ScNi/Ga2AsSb(110) Schottky contact
functional: ML-r2SCAN
interface energy: -0.48 J/m²

Ta5B6/6H-SiC(0001) Schottky contact
functional: ML-r2SCAN
interface energy: 2.39 J/m²

Cr3Ga on Si(001)
functional: ML-r2SCAN
interface energy: 1.35 J/m²

ZrNi2Ga/GaAs(001) Schottky contact
functional: ML-r2SCAN
interface energy: 0.44 J/m²

NbRh3 on diamond(110)
functional: ML-r2SCAN
interface energy: 4.29 J/m²

Ca5Si3/In2AsP(001) Schottky contact
functional: ML-r2SCAN
interface energy: -0.96 J/m²

ZrGe2/CdTe(110) Schottky contact
functional: ML-r2SCAN
interface energy: 0.52 J/m²

ErH2/Ge(111) Schottky contact
functional: ML-r2SCAN
interface energy: 0.36 J/m²